Surrogate-model predictions

compound  method  work of interfacial separation [J m-2]
I4/mcm TiSb<sub>2</sub>(112)/Pm-3m AuZn(100) interface  ML-predicted r²SCAN+rVV10  1.7
Ibam V6Si5(010) on P63/mmc Ti(10-10)  ML-predicted r²SCAN+rVV10  4.81